Estimates for ideal, clean interfaces

cubic InSb(111)A/palmierite-type Ba3P2O8(0001) interface
functional: ML-r²SCAN+rVV10
work of separation: 0.45 J/m^2

bcc Nb(100)/tetragonal TiGa3(001) interface
functional: ML-r²SCAN+rVV10
work of separation: 3.58 J/m^2

Fd-3m Fe3O4(100) on Fm-3m Fe3Al(100)
functional: ML-r²SCAN+rVV10
work of separation: 3.45 J/m^2

fcc Pd(100)/cubic AlAs(111)A interface
functional: ML-r²SCAN+rVV10
remark: this method failed a lab check: work of separation
work of separation: 2.76 J/m^2